Rough figures, taken from calculations and perturbed at random.

Property: migration energy barrier Em parallel to the (0 0 1) plane; system: V_Si-mediated Sn_Si diffusion in hexagonal silicon carbide (SiC) (P6₃mc, 4H, q=-2, unpaired electrons: 2); approximate HSE06 value: about 2.9 eV.
Going by approximate r2SCAN, the migration energy barrier Em parallel to the (1 1 1) plane for Geᵢ diffusion in magnesia (MgO) (q=0) should be about 0.4 eV.
The approximate r2SCAN prediction for the three-dimensional migration energy of V_Zn-mediated Mg_Zn diffusion in cubic zinc sulphide (ZnS) (F-43m, zinc-blende, q=-2) is about 1.66 eV.
We consider Arᵢ diffusion in monoclinic zirconium dioxide (ZrO₂) (P2₁/c, monoclinic, q=0), for which the approximate r2SCAN migration energy barrier Em parallel to the (1 0 0) plane is about 2.07 eV.
The entry for Si migration by the interstitial mechanism in TiO2 (I41/amd, anatase, charge +4) records the approximate r2SCAN three-dimensional migration energy as about 1.59 eV.
We consider V_O-mediated Cl_O diffusion in tetragonal stannous oxide (SnO) (P4/nmm, tetragonal, q=+3) (remark: The lowest form's or the saddle's largest moves, in the smaller cell and then in HSE06, add up to over 0.8 Å, so HSE06's value is less sure), for which the approximate r2SCAN migration energy barrier Em parallel to the (0 0 1) plane is about 0.95 eV.
For Zrᵢ diffusion in germanium (Ge) (q=+2, unpaired electrons: 2), approximate HSE06 gives the three-dimensional migration energy as 1.6 eV.
